Rough figures, taken from calculations and perturbed at random

We ran approximate HSE06 on the (La_Zr + Ga_Hf) complex in HfZrO4 (HZO) (No. 7) (alloy in an ordered configuration) and found that its association energy for Ga_Hf⁻ + La_Zr⁻ ⇌ (Ga_Hf-La_Zr)²⁻ (isolated defects minus complex) is 0.07 eV.
When the (F_i + Y_Hf) complex in monoclinic hafnium oxide (No. 14) is calculated with approximate HSE06 (remark: Y_Hf–F_i(0) can rearrange into a lower defect; the host may rearrange around Y_Hf–F_i(0); Y_Hf–F_i can rearrange into a lower defect; F_i(+1) can rearrange into a lower defect; F_i can rearrange into a lower defect), the association energy for Y_Hf⁻ + F_i⁺ ⇌ (Y_Hf-F_i)⁰ (isolated defects minus complex) is 0.68 eV.
We ran approximate HSE06 on the (F_i + Zn_In) complex in c-indium oxide (remark: Zn_In–F_i can rearrange into a lower defect; F_i can rearrange into a lower defect) and found that its association energy for Zn_In⁻ + F_i⁰ ⇌ (Zn_In-F_i)⁻ (isolated defects minus complex) is 0.15 eV.
We ran approximate HSE06 on the (In_Ga + Cd_Ga) complex in wurtzite gallium nitride and found that its association energy for Cd_Ga⁺ + In_Ga⁰ ⇌ (Cd_Ga-In_Ga)⁺ (isolated defects minus complex) is -0.14 eV.
We ran approximate HSE06 on the (V_O + Hf_Y) complex in cubic yttrium oxide and found that its association energy for Hf_Y⁺ + V_O⁰ ⇌ (Hf_Y-V_O)⁺ (isolated defects minus complex) is 0.54 eV.
When the (Mg_C + B_C) complex in C (carbon) (No. 227) is calculated with approximate HSE06, the association energy for neutral defects (isolated defects minus complex) is 3.51 eV.
When the (V_O + Ge_La) complex in hexagonal lanthanum oxide is calculated with approximate HSE06, the association energy for neutral defects (isolated defects minus complex) is 2.09 eV.
We ran approximate HSE06 on the (Bi_Ge + Bi_Ge) complex in diamond-cubic germanium and found that its association energy for Fermi level in the middle of the gap (isolated defects minus complex) is -0.2 eV.